formula	symmetry	case	functional	result
AlTa3N6	I41/amd	at 300 K	ML-r²SCAN	monoisotopic lattice thermal conductivity 10.2 W/(m K)
GaMgLiP2	Fdd2	temperature: 300	ML-r2SCAN+D4	isotope-pure κph at T = 300 K, averaged over directions (BTE, r2SCAN) 5.2 W/(m K)
Cs4ZnGa12As10	I-43m	temperature: 300	ML-r²SCAN	isotope-pure κph at T = 300 K, averaged over directions (BTE, r2SCAN) 4.1 W/(m K)
Pb2CuGaSeS3	C2	temperature: 300	ML-r2SCAN+rVV10	isotope-pure κph at T = 300 K, averaged over directions (BTE, r2SCAN) 0.66 W/(m K)
AgCsTe	P4/nmm	-	ML-r2SCAN+rVV10	isotope-pure κph at T = 300 K, averaged over directions (BTE, r2SCAN) 0.50 W/(m K)
ZrMoO5	C2221	at 300 K	ML-r2SCAN+U	monoisotopic lattice thermal conductivity 2.28 W/(m K)
LiAlB2O5	C2/c	at 300 K	ML-r²SCAN	monoisotopic lattice thermal conductivity 2.53 W/(m K)
PaSmO4	R-3m	at 300 K	ML-r²SCAN	monoisotopic lattice thermal conductivity 10.0 W/(m K)